Estimates, from a fitted model

Columns: ML-estimated c-axis lattice constant [Å]; ML-estimated enthalpy of formation [eV per atom]
I4$_1$ Cl$_3$YO$_3$ is 8.9 -1.38
R$\bar{3}$m ScHO is 11.5 -2.47
I4/mmm MnRh$_3$ is 6.3 -0.19
I41/a CsIrO4 is 10.4 -0.99
P6$_3$/mmc Sc$_2$FeMg is 9.8 -0.16
P6$_3$/mmc Al$_2$Pd is 4.67 -0.66
I41/amd Dy0.4Y0.6VO4 is 6.3 -3.18
P4/mbm LaP2Os2 is 8.6 -0.84